Source of all values: a machine-learned model estimating the named method's output, not calculations or measurements. Some random noise has been added.

Note that the estimated HSE06 binding energy E_b for neutral pair from neutral constituents (energy cost of separating the pair) for a gold–barium defect pair (Au(Y)–Ba(Y)) in cubic O₃Y₂ (Ia3̄) is about 0.5 eV.
Within the estimated HSE06 approximation, the binding energy of the complex for neutral pair from neutral constituents (positive if bound) for Ag on B's site next to interstitial Mo in h-BN (P63/mmc) takes the value about 5.6 eV.
We report the estimated HSE06 association energy for neutral pair from neutral constituents (positive if bound) for Mn on W's site next to O on S's site in 2H-WS2 (P63/mmc) as about -0.2 eV.
Density functional theory with estimated HSE06 puts the pair binding energy (energy released on pairing) for neutral defects for Al on Ge's site next to Re on Ge's site in diamond-cubic Ge (Fd-3m) at about -0.09 eV.
Property: pair binding energy for neutral pair from neutral constituents (positive if bound); system: a Ptᵢ-Tiᵢ pair in diamond-cubic Ge (Fd3̄m); estimated HSE06 value: 1.2 eV.
Checked the estimated r2SCAN segregation energy per atom (most stable interface position minus a position inside the semiconductor) for an extra W atom between lattice sites placed at the TaN-on-Si (111) interface (remark: an idealized interface) and got -0.8 eV.
For reference, the estimated HSE06 binding energy (neutral defects, positive if bound) for a strontium–silver defect pair (Sr$_\text{Si}$–Ag$_\text{Si}$) in elemental silicon-I is 2.1 eV.
The estimated HSE06 prediction for the pair binding energy (neutral pair from neutral constituents, isolated defects minus complex) of a nearest-neighbor Sr_{Si}–Cu_{i} pair in Si (elemental silicon) is 2.4 eV.
The entry for the interface between TiN (001) and PtSi (011) (MnP structure) containing 11.1 N atoms per square nanometre (remark: not checked against measurements) records the estimated r2SCAN relaxed film-substrate work of separation as 0.4 J/m2.
Here the work of separation (relaxed, with the impurity staying on whichever surface gives the lower energy) for Ir (001) bonded to IrO$_{2}$ (101) (rutile structure) with 12.2 H atoms per square nanometre in between (remark: this method has passed no lab check, and failed one on pairs that react) is given by estimated r²SCAN+rVV10 as 1.7 J/m2.
If estimated HSE06 is used for Ni on La's site next to interstitial O in hexagonal La2O3 (P-3m1), the resulting binding energy (positive if they attract) (between neutral defects) is about 0.0 eV.
Property: segregation energy per atom (most stable interface position minus a position inside the semiconductor); system: Ni at an interstitial site at the junction of a-Tm$_{0.9}$Zn$_{0.1}$O$_{1.45}$ and Ge (100) (remark: an idealized interface; a learned potential made the glass); estimated r2SCAN value: about -1.7 eV.
The estimated r2SCAN result for the segregation energy (best interface site versus semiconductor bulk, negative values favour pile-up) of the F_i defect at the interface of Tl on Si (100) (remark: an idealized interface) is about -2.2 eV.
We consider the Mo interstitial placed at the Sc$_{3}$Si$_{5}$-on-SiGe (110) interface (remark: an idealized interface), for which the estimated r2SCAN segregation energy (final minus initial energy as the dopant leaves the semiconductor interior for the best interface site) is -2.3 eV.
